These calculated values have been blurred a little, so none is exact.

Method: approximate r2SCAN; property: segregation energy per defect; structure: a Σ7 (123) boundary in copper with carbon occupying interstitial position 2; value: -0.7 eV.
Within approximate r2SCAN (Ansatz, relaxing), the segregation energy per defect for the Ir Σ3(111) GB with interstitial C at site 1 comes to about -0.2 eV.
Approximate LDA (VASP, on a learned potential's structure, mesh ang: 48) predicts the segregation energy per defect for the Mo Σ3(112) GB with interstitial N at site 1 to be about -2.1 eV.
The value we adopt for the approximate r2SCAN (Ansatz, on a learned potential's structure, mesh ang: 32) segregation energy per defect of a Σ9(221) copper grain boundary with carbon in interstice 1, oxygen substituted at the spacious site and sulfur substituted at the tight site is about -1.2 eV.
Property: segregation energy per defect; system: a (20$\bar{2}$1) GB in Ru with S occupying interstitial site 1 and N substituting for Ru at the expanded site; approximate r2SCAN (Ansatz, on a learned potential's structure, mesh ang: 32) value: -0.76 eV.
Next is a Σ3(112) twin boundary in tungsten with hydrogen occupying interstitial position 1 and silicon replacing the host atom at the large-volume site, where approximate HSE06 (Ansatz, on a learned potential's structure, coarse mesh) puts the segregation energy per defect at about -0.21 eV.
Based on approximate r2SCAN, the segregation energy per defect for the P-doped Ir Σ11(113) grain boundary with one loose-site substitution per 2-fold cell is estimated at -0.65 eV.
For reference, the approximate r2SCAN (Ansatz, on a learned potential's structure, mesh ang: 32) segregation energy per defect for a Σ7(123) grain boundary in Cu with substitutional C at the tight site in a 2-fold supercell is about -0.4 eV.
For the segregation energy per defect for a (10-11) grain boundary in Ru with N in hole 3, in a 2-fold cell, the approximate r2SCAN (VASP, on a learned potential's structure, cutoff ev: 450, mesh ang: 32, semicore: True) value is about -0.66 eV.
If you need the segregation energy per defect for the Mo Σ5(310) GB with interstitial O (site 1) in a 2× supercell, approximate r2SCAN (VASP, on a learned potential's structure, cutoff ev: 450, mesh ang: 32, semicore: True) gives about -2.2 eV.
For a system consisting of Co Σ11(113) GB + H (interstitial, site 1), the approximate r2SCAN (VASP, grain ang: 14, mesh ang: 45, relaxed ang: 9) segregation energy per defect is about -0.3 eV.
Result for a (10$\bar{1}$3) GB in Ru with O occupying interstitial sites 1 and 2 and substituting for Ru at the compressed site, approximate r2SCAN level, segregation energy per defect: about -0.97 eV.
Estimated segregation energy per defect for a Σ5 twist (100) grain boundary in Cu with S in hole 2 and S in hole 3 and C for its roomy atom and its tight atom taken out (approximate r2SCAN): -0.20 eV.
The approximate r2SCAN prediction for the segregation energy per defect of a Σ3(111) grain boundary in W with its roomy atom taken out and its tight atom taken out is -3.51 eV.
In the case of the Σ19(116) GB of W with B_i (site 1) + B_i (site 2), the segregation energy per defect from approximate r2SCAN (Ansatz, relaxing) is about -3.7 eV.
